Machine-learning estimates, not calculations

estimated DFT-HSE06 predicts that Mn migration by the vacancy mechanism in HfO2 (space group P21/c) (monoclinic, on Hf's site, paired with a vacancy of Hf, charge -1) has a migration barrier of 3.03 eV.